Estimates for ideal, clean interfaces

{"formula": "NiSi2 (111)/ZnWO4 (110) interface", "xc": "surrogate r²SCAN+rVV10", "remark": "this method failed a lab check: work of separation", "ideal work of separation (W_sep) [J/m²]": 1.36}
{"formula": "WB2 (0001)/Li3N (10-10) interface", "xc": "surrogate r²SCAN+rVV10", "remark": "this method failed a lab check: work of separation", "ideal work of separation (W_sep) [J/m²]": 2.28}
{"formula": "P212121 BaSiO3(001) on P-3m1 SrMg2N2(10-11)", "xc": "surrogate r²SCAN+rVV10", "ideal work of separation (W_sep) [J/m²]": 0.67}
{"formula": "YNi2 (111)/Na2Te (111) interface", "xc": "surrogate r²SCAN+rVV10", "remark": "this method failed a lab check: work of separation", "ideal work of separation (W_sep) [J/m²]": 1.25}
{"formula": "HfIr3 (111)/V2AlC (0001) interface", "xc": "surrogate r²SCAN+rVV10", "ideal work of separation (W_sep) [J/m²]": 6.59}
{"formula": "V2C (110)/RbAlF4 (001) interface", "xc": "surrogate r²SCAN+rVV10", "remark": "this method failed a lab check: work of separation", "ideal work of separation (W_sep) [J/m²]": 0.5}
{"formula": "Ti2N (111)/V3Si (100) interface", "xc": "surrogate r²SCAN+rVV10", "ideal work of separation (W_sep) [J/m²]": 4.1}
{"formula": "Na (110)/Ta2Si (101) (CuAl2 type)", "xc": "surrogate r²SCAN+rVV10", "remark": "this method has passed no lab check, and failed one on pairs that react", "separation work [J/m²]": 1.21}